Estimated by a model fitted to DFT

Compound; Method; Remark; Work of separation [J/m²]
P4/mbm YB4(100) on R-3m Bi(01-15); ML-r²SCAN+rVV10; -; 1.47
Ba2CaWO6(112)/BeTe(110); ML-r²SCAN+rVV10; -; 1.17
TiGa3(001)/Nb2AlC(0001); ML-r²SCAN+rVV10; -; 4.47
Zr2Ni(101)/NdSe(100); ML-r²SCAN+rVV10; -; 1.91
Fe4N(110)/RuO2(110); ML-r²SCAN+rVV10; -; 3.82
C2/m NbSb2(20-1) on Imm2 Cu2SnTe3(010); ML-r²SCAN+rVV10; -; 0.58
Ta2N(0001)/HfSe3(001); ML-r²SCAN+rVV10; this method failed a lab check: work of separation; 3.01
R-3m Sr2NI(10-11) on P42/mnm SnO2(100); ML-r²SCAN+rVV10; -; 0.98